Estimates, from a fitted model

# ML-estimated fundamental gap [electron volts]; ML-estimated bulk modulus K [GPa]; ML-estimated melting point [K]
Sb$_2$S$_{0.01}$Se$_{2.99}$ | 1.15 30.3 860
Rb$_3$LaW$_3$Se$_3$O$_{18}$ | 3.82 42.2 1200
Cu0.3In0.9S2.7 | 1.56 47.8 1000
La$_{0.94}$Sm$_{0.06}$O$_2$ | 4.30 142 2300
CaMg$_{1.72}$Zn$_{0.28}$N$_2$ | 2.96 103 1600
Y$_2$Te$_3$ | 1.15 39.1 1800
Ti$_2$Mg$_{0.828}$Ni$_{0.092}$O$_4$ | 0.94 167 2100
Ta$_{0.56}$Hf$_{0.5}$N$_{0.44}$O$_{1.5}$ | 1.69 235 2400
Ca$_{1.25}$Sr$_{0.75}$Os$_2$O$_7$ | 0.27 152 1700
Cu2ZnSn0.32Si0.68S4 | 2.31 85 1300
Sr$_{1.84}$Ba$_{0.16}$ScGaO$_5$ | 5.05 116 2000
CsPr$_2$Ag$_3$Se$_5$ [Cmcm] | 1.74 40.9 1300
MoSe$_{0.8}$Te$_{1.2}$ | 1.17 43.1 1400
Mn$_{0.05}$Pb$_{0.95}$Br$_2$ | 3.50 23.6 670
Yb$_2$Te$_3$ | 0.86 48.1 1600
Cs$_4$Mg$_3$H$_{10}$ | 4.47 16.9 730
YSeB$_{0.85}$Er$_{0.15}$O$_2$ | 3.15 61 1500
DyV2BiTe8 [I41/amd] | 0.09 37.0 1200
KScP$_2$S$_7$ | 2.60 20.9 1000
Ca$_{0.75}$MgSr$_{1.25}$B$_2$O$_6$ | 6.96 100 1600
Be$_3$Bi$_2$ | 0.22 60 1100
Mg$_6$Sn$_3$Bi$_2$O$_{15}$ | 3.40 133 1700
Mg$_{0.55}$Ni$_{0.55}$In$_{1.8}$Ge$_{0.1}$O$_4$ | 3.08 172 2000
AgCuHgSiTe4 [I-4] | 0.78 47.6 920